Within ML-hybrid DFT (HSE06), PdTa$_2$Se$_5$O (#113) is found to have an estimated E$_g$ of 0.21 eV.

Within ML-hybrid DFT (HSE06), SnAu$_2$BaSe$_4$ (#20) is found to have an estimated E$_g$ of 1.24 eV.

Cr$_2$Sc$_4$Se$_9$S$_3$ (#65) was studied in ML-hybrid DFT (HSE06), where its estimated E$_g$ equals 0.00 eV.

Ba2Sr2SbF3 (Pmmn) was studied in ML-hybrid DFT (HSE06), where its estimated E$_g$ equals 0.46 eV.

Within ML-hybrid DFT (HSE06), Sc$_2$LaLi$_3$Ge$_3$ (#51) is found to have an estimated E$_g$ of 0.00 eV.

Within ML-hybrid DFT (HSE06), SrCu2ThS4 (C2/m) is found to have an estimated E$_g$ of 1.95 eV.

Bi2HgO4 (P-1) was studied in ML-hybrid DFT (HSE06), where its estimated E$_g$ equals 3.07 eV.

Within ML-hybrid DFT (HSE06), BaSr2F7 (C2/m) is found to have an estimated E$_g$ of 2.31 eV.

Sr$_2$TeSe (#194) was studied in ML-hybrid DFT (HSE06), where its estimated E$_g$ equals 2.48 eV.

Within ML-hybrid DFT (HSE06), Al2(Se2O5)(SeO3)2 (Pc) is found to have an estimated E$_g$ of 5.03 eV.

InCd$_7$P$_{16}$ (#1) was studied in ML-G0W0 with spin-orbit coupling, where its estimated E$_g$ equals 1.02 eV.

Within ML-hybrid DFT (HSE06), C3H11IN2 (P21/c) is found to have an estimated E$_g$ of 5.63 eV.

Within ML-hybrid DFT (HSE06), CuLa$_2$N$_2$O (#12) is found to have an estimated E$_g$ of 1.20 eV.

Within ML-hybrid DFT (HSE06), Ga$_3$PtLi$_3$O$_8$ (#166) is found to have an estimated E$_g$ of 4.40 eV.

Within ML-hybrid DFT (HSE06), In$_3$Y$_{16}$Te$_3$N$_{17}$ (#2) is found to have an estimated E$_g$ of 1.48 eV.

NaAmC$_2$O$_6$ (#26) was studied in ML-hybrid DFT (HSE06), where its estimated E$_g$ equals 3.29 eV.